Every entry in this file is a machine-learned estimate of what the listed functional would return, not a calculated or measured result. Some random noise has been added.

The entry for the Te_O substitutional defect and the Ti vacancy on neighbouring sites in SrTiO3 (I4/mcm) records the ML-estimated HSE06 binding energy (separated minus paired, all defects neutral) as about 6.96 eV.
Entry for B at a site normally held by Si at the plane of contact between Hf5Ga3 and Si(001) (remark: an idealized interface): ML-estimated r2SCAN interface segregation energy = -2.3 eV.
Going by ML-estimated HSE06, the defect binding energy (pair and separate parts all uncharged, positive means bound) for As at a site normally held by Si directly beside Sb substituting for Si in SiGe, ordered as zinc blende (the real alloy is random) should be 0.3 eV.
The ML-estimated r2SCAN functional places the relaxed adhesion energy (work per area to split the interface, minimized over which surface keeps the impurity) for an overlayer of Sb(0001) on Fe2P-type Pd2Si(11-21) with a sheet density of 2.8e14 B atoms per cm² at the buried interface (remark: not checked against measurements) at 0.9 J/m2.
Turning to the defect in silicon made by adding a single Hf interstitial to a monovacancy with three Bi substituted in its first shell, the ML-estimated HSE06 interstitial trapping energy (energy before capture minus energy after, neutral charge states throughout) amounts to 1.6 eV.
The neutral binding energy (referenced to the two isolated neutral defects, positive if pairing is favoured) that ML-estimated HSE06 assigns to the nearest-neighbour configuration of an extra Cu atom between lattice sites and Re on the N sublattice in Si2N2O (Cmc21) is about 4.0 eV.
